Output of a DFT surrogate for materials that may not exist (not calculations)

Calculations on CaHBr (P4/nmm) with ML-r²SCAN (remark: without LO-TO splitting) yield a highest phonon wavenumber at q = 0 (without LO–TO splitting) of 1034 cm^-1. With ML-r²SCAN, we obtain for LaY3 (Fm-3m) an intrinsic resistivity at 300 K of 74 uOhm cm. Calculations on a lead telluride (110)/molybdenum diselenide (0001) heterostructure with ML-r2SCAN+rVV10 with HSE06 band edges yield a valence band offset E_v(PbTe) − E_v(MoSe2) of 0.46 eV. Calculations on sodium tantalate/sodium antimonate (substrate: LaAl0.5Ga0.5O3(001)) with an ML model of a dielectric-dependent hybrid with spin–orbit coupling (remark: this method failed a lab check) yield a valence band offset E_v(NaTaO3) − E_v(NaSbO3) of 0.53 eV.